Neural-network predictions for real and hypothetical materials (not calculations)

## tetragonal CoPt(001) grown on α-Al(110), fit 3
ML-r2SCAN+rVV10 results
minimum atom–atom distance between film and substrate: 2.44 Å

## tetragonal Sr$_4$P$_2$O(101) grown on L12 TmIn$_3$(111)
ML-r2SCAN+rVV10 results
minimum atom–atom distance between film and substrate: 2.59 Å

## Fd-3m LaNi2(111) on C2/m Ga4GeO8(20-1)
ML-r2SCAN+rVV10 results
minimum atom–atom distance between film and substrate: 2.08 Å

## monoclinic Pd$_7$Se$_2$(10$\bar{1}$) grown on monoclinic V$_2$O$_5$(001)
ML-r2SCAN+rVV10 results
minimum atom–atom distance between film and substrate: 2.07 Å

## P63/mmc Mg(0001) on P6/mmm SrAg5(10-10), fit 4
ML-r2SCAN+rVV10 results
minimum atom–atom distance between film and substrate: 2.68 Å

## calcium ferrite-type SrIn$_2$O$_4$(100) grown on cubic BN(110)
ML-r2SCAN+rVV10 results
minimum atom–atom distance between film and substrate: 1.46 Å

## trigonal CaCd$_2$P$_2$(10$\bar{1}$1) grown on rhombohedral RbLuSe$_2$(10$\bar{1}$1)
ML-r2SCAN+rVV10 results
minimum atom–atom distance between film and substrate: 2.71 Å

## cubic LaB$_6$(111) grown on cubic SrN$_2$O$_6$(100)
ML-r2SCAN+rVV10 results
minimum atom–atom distance between film and substrate: 1.77 Å

## orthorhombic Y$_3$Ge$_4$(001) grown on cubic AlSb(100), fit 2
ML-r2SCAN+rVV10 results
minimum atom–atom distance between film and substrate: 2.51 Å

## bct In(110) grown on hexagonal Ti$_2$GaC(0001)
ML-r2SCAN+rVV10 results
minimum atom–atom distance between film and substrate: 2.85 Å

## Cmcm YGe3(001) on Fm-3m YSb(100)
ML-r2SCAN+rVV10 results
minimum atom–atom distance between film and substrate: 2.75 Å

## C54 RuAl$_2$(001) grown on tetragonal SnO$_2$(101)
ML-r2SCAN+rVV10 results
minimum atom–atom distance between film and substrate: 1.78 Å

## cubic NdSe(100) grown on B1 LiF(100)
ML-r2SCAN+rVV10 results
minimum atom–atom distance between film and substrate: 2.70 Å

## orthorhombic Zr$_2$Se(010) grown on trigonal La$_2$O$_2$Se(0001)
ML-r2SCAN+rVV10 results
minimum atom–atom distance between film and substrate: 2.06 Å

## rhombohedral RbLuS$_2$(0001) grown on cubic MgSe(100)
ML-r2SCAN+rVV10 results
minimum atom–atom distance between film and substrate: 3.67 Å

## cubic YB$_{12}$(110) grown on cubic GaP(100), fit 2
ML-r2SCAN+rVV10 results
minimum atom–atom distance between film and substrate: 1.95 Å

## C2/c LuNbO4(110) on Pm-3m TbZn(110), fit 3
ML-r2SCAN+rVV10 results
minimum atom–atom distance between film and substrate: 2.21 Å

## CsCl-type ErMg(100) grown on cubic GaAs(110)
ML-r2SCAN+rVV10 results
minimum atom–atom distance between film and substrate: 2.70 Å

## Fm-3m Ca(100) on C2/m CuNbO3(110)
ML-r2SCAN+rVV10 results
minimum atom–atom distance between film and substrate: 2.20 Å

## P-3m1 CaO2H2(0001) on Cmce Bi2TeO6(010)
ML-r2SCAN+rVV10 results
minimum atom–atom distance between film and substrate: 1.73 Å

## palmierite-type Sr$_3$V$_2$O$_8$(0001) grown on monoclinic Zn$_2$V$_2$O$_7$(110)
ML-r2SCAN+rVV10 results
minimum atom–atom distance between film and substrate: 2.15 Å

## cubic Y$_3$Al$_5$O$_{12}$(110) grown on cubic KCl(100)
ML-r2SCAN+rVV10 results
minimum atom–atom distance between film and substrate: 2.34 Å

## face-centered cubic Ag(111) grown on hexagonal SrCuAs(0001)
ML-r2SCAN+rVV10 results
minimum atom–atom distance between film and substrate: 3.04 Å

## Fd-3m Ge(100) on Cmcm SnSe(010)
ML-r2SCAN+rVV10 results
minimum atom–atom distance between film and substrate: 2.58 Å